Output of a DFT surrogate for real and hypothetical materials (not first-principles results).

amorphous Fe80Al8Zr12 | ML-r²SCAN (remark: a learned potential made the glass; the modulus is about 15% above a fully relaxed glass's) | E-modulus: 128 GPa
melt-quenched amorphous Si0.8H0.16C0.04 (2.280 g/cm3) | ML-r2SCAN+rVV10 (remark: a learned potential made the glass) | E-modulus: 105 GPa
amorphous Si43Al34Fe23 oxynitride with 23% N | ML-r2SCAN+rVV10 (remark: a learned potential made the glass) | E-modulus: 125 GPa
melt-quenched amorphous Si0.5Ti0.28Zn0.22OxNy (N/(N+O) = 0.45) | ML-r2SCAN+rVV10 (remark: a learned potential made the glass) | E-modulus: 133 GPa